Properties predicted by machine learning for real and hypothetical materials.

| Crystal | Theory | Remark | Valence band offset (β-In0.25Ga1.75O3 relative to β-Al0.75In0.5Ga0.75O3) [eV] |
|---|---|---|---|
| β-Ga1.75In0.25O3–β-Al0.75In0.5Ga0.75O3 heterointerface, coherently strained to (010)-oriented β-Al0.25Ga1.75O3 | an ML model of a dielectric-dependent hybrid with spin–orbit coupling | this method failed a lab check | -0.1 |